Learned estimates of DFT results for real and hypothetical materials (not simulated directly):

We ran ML-r2SCAN+U on cubic Cu<sub>3</sub>Pu<sub>2</sub>Ta<sub>2</sub>O<sub>12</sub> (Pn-3) and found that its magnetic moment per atom is 0.259 μB/atom. When rhombohedral Y<sub>3</sub>Ni<sub>7</sub>Rh<sub>2</sub> (R-3m) is calculated with ML-r2SCAN, the magnetic moment per atom is 0.254 μB/atom. We ran ML-r2SCAN on hexagonal Y<sub>4</sub>O<sub>2</sub>PS (P-6m2) and found that its unscreened Drude plasma frequency ħω_p is 3.06 eV. We ran ML-r2SCAN on monoclinic Mg<sub>2</sub>CrTiC<sub>4</sub> (P2/m) and found that its electrical resistivity times electron MFP is 34.3 ×10⁻¹⁶ Ω m². We ran ML-r2SCAN+U on orthorhombic titanium(III) phosphate (Imma) and found that its Poisson ratio (ν) is 0.274. When orthorhombic Hf<sub>3</sub>O<sub>3</sub>N<sub>2</sub> (Cmc2<sub>1</sub>) is calculated with ML-r2SCAN, the magnetic moment per atom is 0.000 μB/atom. We ran ML-r2SCAN on orthorhombic Ge<sub>2</sub>RuO<sub>6</sub> (Pbcn) and found that its V/N is 9.53 Å^3/atom. When triclinic KRbZn<sub>4</sub>TeAtO<sub>12</sub> (P-1) is calculated with ML-r2SCAN + SOC, the CB spin splitting is 0.0 meV.